{"compound": "RhCd2", "space_group": "P4/mmm", "method": "ML-r2SCAN+rVV10", "cohesive energy [eV per atom]": 3.01}
{"compound": "Hf2TiBe2VInN8", "space_group": "Cmm2", "method": "ML-r2SCAN", "cohesive energy [eV per atom]": 5.95}
{"compound": "lithium europium oxide LiEuO3", "space_group": "Pccn", "method": "ML-r2SCAN", "cohesive energy [eV per atom]": 4.69}
{"compound": "Gd-Co-Al compound GdCoAl5", "space_group": "P4/mmm", "method": "ML-r2SCAN", "cohesive energy [eV per atom]": 4.25}
{"compound": "lithium uranium niobium oxide Li21UNb3O20", "space_group": "R3m", "method": "ML-r2SCAN", "cohesive energy [eV per atom]": 5.01}
{"compound": "Hf-Rh-Co compound Hf5RhCo4", "space_group": "P4/mmm", "method": "ML-r2SCAN", "cohesive energy [eV per atom]": 6.19}
{"compound": "Cu-Ga-Mg compound Cu2GaMg", "space_group": "P4/mmm", "method": "ML-r2SCAN", "cohesive energy [eV per atom]": 3.22}
{"compound": "Hf6Ga6Ir2PtAu3", "space_group": "P4mm", "method": "ML-r2SCAN", "cohesive energy [eV per atom]": 5.46}
{"compound": "Na8Li8SeO7", "space_group": "P4/m", "method": "ML-r2SCAN", "cohesive energy [eV per atom]": 3.42}
{"compound": "rubidium potassium thallium chloride Rb2KTl3Cl6", "space_group": "C2/m", "method": "ML-r2SCAN+rVV10", "cohesive energy [eV per atom]": 3.18}
{"compound": "scandium tin oxide Sc2Sn2O7", "space_group": "Amm2", "method": "ML-r2SCAN", "cohesive energy [eV per atom]": 5.84}
{"compound": "Mg-Ir-Al compound Mg3IrAl3", "space_group": "C2/m", "method": "ML-r2SCAN", "cohesive energy [eV per atom]": 3.55}
{"compound": "gadolinium zinc titanium oxide Gd2ZnTiO6", "space_group": "I-42m", "method": "ML-r2SCAN", "cohesive energy [eV per atom]": 6.35}
{"compound": "Co-Ni compound Co3Ni", "space_group": "Pm-3n", "method": "ML-r2SCAN", "cohesive energy [eV per atom]": 4.68}
{"compound": "Ti-Cu-Pt compound Ti6Cu5Pt", "space_group": "Immm", "method": "ML-r2SCAN", "cohesive energy [eV per atom]": 4.68}
{"compound": "CsRb2MnO2", "space_group": "I4/mmm", "method": "ML-r2SCAN", "cohesive energy [eV per atom]": 3.17}
{"compound": "Pt2Si (diplatinum silicide)", "space_group": "P2_1/c", "method": "ML-r2SCAN", "cohesive energy [eV per atom]": 6.06}
{"compound": "Sr-Zn-Au-Ga compound SrZnAuGa", "space_group": "F-43m", "method": "ML-r2SCAN", "cohesive energy [eV per atom]": 2.76}
{"compound": "La-Cu-Zn compound La2Cu4Zn5", "space_group": "Fmmm", "method": "ML-r2SCAN", "cohesive energy [eV per atom]": 3.07}
{"compound": "BaAg4Te3", "space_group": "P4/mmm", "method": "ML-r2SCAN+rVV10", "cohesive energy [eV per atom]": 3.34}
{"compound": "lanthanum scandium telluride La5Sc4Te", "space_group": "I4/mmm", "method": "ML-r2SCAN+rVV10", "cohesive energy [eV per atom]": 4.30}
{"compound": "scandium rhodium phosphide Sc4RhP3", "space_group": "I4/mcm", "method": "ML-r2SCAN", "cohesive energy [eV per atom]": 5.41}
{"compound": "Hf8O3C", "space_group": "C2/m", "method": "ML-r2SCAN", "cohesive energy [eV per atom]": 7.24}
{"compound": "gallium bismuth indium oxide GaBi2InO6", "space_group": "P2_1/c", "method": "ML-r2SCAN", "cohesive energy [eV per atom]": 4.29}